Rough figures, taken from calculations and perturbed at random

We ran approximate HSE on the iron–fluorine complex (Fe_Ga–F_N) in gallium nitride and found that its binding energy of the complex (> 0 is attractive) for EF = Ev + Eg/2 is 0.05 eV. When the zirconium–indium complex (Zr_Ga–In_Ga) in β-gallium oxide (space group C2/m) is calculated with approximate HSE, the binding energy of the complex (> 0 is attractive) for neutral pair from neutral constituents is -0.05 eV. We ran approximate HSE on Al on Si's site next to interstitial Li in diamond cubic Si (space group Fd-3m) and found that its binding energy of the complex (> 0 is attractive) for Al_Si[-] + Li_i[+] ⇌ (Al_Si-Li_i)[0] is 0.44 eV. When a sulfur divacancy (V_S–V_S) in 2H-molybdenum disulfide (space group P63/mmc) is calculated with approximate HSE, the binding energy of the complex (> 0 is attractive) for p-type limit, EF = Ev is 0.11 eV. We ran approximate HSE on F on C's site next to Ti on Si's site in 4H-SiC (space group P63mc) and found that its binding energy of the complex (> 0 is attractive) for neutral pair from neutral constituents is 1.13 eV. We ran approximate HSE on a tungsten–sulfur divacancy (V_W–V_S) in 2H-tungsten disulfide and found that its binding energy of the complex (> 0 is attractive) for neutral pair from neutral constituents is 2.24 eV. When Sc on Hf's site next to Sc on Hf's site in monoclinic HfO2 (space group P21/c) is calculated with approximate HSE (remark: the host may rearrange around Sc_Hf–Sc_Hf(+1); the host may rearrange around Sc_Hf(+1)), the binding energy of the complex (> 0 is attractive) for Sc_Hf[0] + Sc_Hf[+] ⇌ (Sc_Hf-Sc_Hf)[+] is 1.45 eV. We ran approximate HSE on the vacancy–niobium complex (V_O–Nb_Zr) in baddeleyite (zirconia) and found that its binding energy of the complex (> 0 is attractive) for Fermi level at the host's own trapped hole's level is -0.22 eV.